Predictions of a model fitted to DFT for real and hypothetical materials:

When Mg3Al2As4 [P-3m1] is calculated with ML-r2SCAN+rVV10 (remark: without LO-TO splitting), the top optical phonon is 382 cm⁻¹.
When tetragonal In₂SbP [I4̄2d, no. 122] is calculated with ML-r2SCAN+rVV10 (remark: without LO-TO splitting), the top optical phonon is 312 cm⁻¹.
We ran ML-r2SCAN+rVV10 on tetragonal AlSmSF₄ [P4̄2m, no. 111] (remark: without LO-TO splitting) and found that its top optical phonon is 656 cm⁻¹.
When triclinic Zn(C₂H₈N₂)(C₂O₄) [P1̄, no. 2] is calculated with ML-r2SCAN+rVV10 (remark: without LO-TO splitting), the top optical phonon is 3428 cm⁻¹.
We ran ML-r2SCAN+rVV10 on Rb4CaCl6 [R-3c] (remark: without LO-TO splitting) and found that its top optical phonon is 251 cm⁻¹.
We ran ML-HSEsol on monoclinic Ga₄SeS₃ [Cc, no. 9] (remark: without LO-TO splitting) and found that its top optical phonon is 377 cm⁻¹.
We ran ML-r2SCAN+rVV10 on monoclinic NdMg₂SeS₃ [Cc, no. 9] (remark: without LO-TO splitting) and found that its top optical phonon is 372 cm⁻¹.
We ran ML-r2SCAN+rVV10 on monoclinic Au₅Cu₃Zn₆Se₁₁ [P2₁, no. 4] (remark: without LO-TO splitting) and found that its top optical phonon is 258 cm⁻¹.